Machine-learned estimates follow: all values approximate what the named method would give, and none is a calculation or measurement. Some random noise has been added.

The entry for a film of TiN (001) on SiC (110) (zinc blende structure) with S at 0.12 monolayer coverage at the interface (remark: not checked against measurements) records the ML-r2SCAN relaxed work of separation (impurity left on the energetically preferred surface) as about 0.6 J/m2.
The table lists the ML-r2SCAN relaxed work of separation for the TiAl (101)/YF$_{3}$ (010) (β-YF3 structure) interface with a sheet density of 9.0e14 Ti atoms per cm² (remark: not checked against measurements) as about 0.70 J/m2.
Turning to Sn (100) on NbC (001) (rock salt structure) with a sheet density of 6.4e14 C atoms per cm² trapped beneath the film (remark: this method has passed no lab check, and failed one on pairs that react), the ML-r2SCAN+rVV10 impurity-modified work of separation amounts to 1.61 J/m2.
If you need the relaxed adhesion energy (work per area to split the interface, minimized over which surface keeps the impurity) for the Ca (111)-on-TiSi (210) (FeB structure) interface carrying 5.5 atoms/nm² of Cl (remark: not checked against measurements), ML-r2SCAN gives about 1.5 J/m2.
For Au (111) on MoB (112) (α-MoB structure) with a sheet density of 3.5e14 B atoms per cm² between them (remark: this method has passed no lab check, and failed one on pairs that react), we find the ML-r2SCAN+rVV10 relaxed adhesion energy (work per area to split the interface, minimized over which surface keeps the impurity) to be 2.9 J/m2.
Entry for the Tl (0001)-on-Mo$_{2}$C (110) (ζ-Fe2N structure) interface carrying 2.5e14 atoms/cm² of O (remark: not checked against measurements): ML-r2SCAN relaxed adhesion energy (work per area to split the interface, minimized over which surface keeps the impurity) = 1.2 J/m2.
In the case of an overlayer of Au (111) on TiN (001) (rock salt structure) with Cr at 0.17 monolayer coverage at the buried interface (remark: not checked against measurements), the relaxed film-substrate work of separation from ML-r2SCAN is 1.1 J/m2.
For reference, the ML-r2SCAN+rVV10 relaxed film-substrate work of separation for NiAl (110) bonded to TiO2-terminated SrTiO$_{3}$ (001) (cubic perovskite structure) with S at a dose of 5.5e14 cm^-2 in between (remark: this method failed a lab check: a work of adhesion's change between two substrates) is about 0.69 J/m2.
We report the ML-r2SCAN relaxed separation work for IrO$_{2}$ (100) (rutile structure) covered first with 1.1e15 atoms/cm² of O and then with AgMg (110) (remark: not checked against measurements) as 2.40 J/m2.
For the interfacial work of separation (both surfaces relaxed, impurity retained by the one that binds it more strongly) of the In (101)-on-LiF (001) (rock salt structure) interface carrying 1.1e15 atoms/cm² of F (remark: this method failed a lab check: a work of adhesion's change between two substrates), ML-r2SCAN+rVV10 yields 0.3 J/m2.
For the relaxed work of separation (cost per unit area of detaching the film, with the impurity on the more favourable face) for the K (110)/MgO (110) (rock salt structure) interface after the addition of Cl impurities at 1.2e15 cm⁻² (remark: this method failed a lab check: a work of adhesion's change between two substrates), the ML-r2SCAN+rVV10 value is 0.53 J/m2.
Property: relaxed film-substrate work of separation; system: Cu (111) bonded to MoB$_{2}$ (10$\bar{1}$4) (rhombohedral MoB$_{2}$ structure) with 0.42 ML of N in between (remark: this method has passed no lab check, and failed one on pairs that react); ML-r2SCAN+rVV10 value: 1.99 J/m2.
The ML-r2SCAN number for the interfacial work of separation (both surfaces relaxed, impurity retained by the one that binds it more strongly) of Pd$_{2}$Si (11$\bar{2}$1) (Fe2P structure) coated with Sn (100), with 2/3 ML of B at the boundary (remark: not checked against measurements) is about 0.95 J/m2.
If you need the relaxed interfacial work of separation for the Pb (111)/Si-terminated RuSi (111) (caesium chloride structure) interface after the addition of 6.8 Cl atoms per square nanometre (remark: this method has passed no lab check, and failed one on pairs that react), ML-r2SCAN+rVV10 gives 0.59 J/m2.
